Estimated by a model fitted to DFT

wurtzite GaN, interstitial C atom with a single Nb atom replacing Ga as its nearest neighbour | surrogate HSE06 | binding energy (Fermi level at the conduction band's bottom) 1.59 eV
C (space group Fd-3m), Be on C's site next to interstitial Mn | ML-predicted HSE06 | charge-conserving binding energy for Be_C(-1) + Mn_i(+1) → Be_C–Mn_i(0) 4.7 eV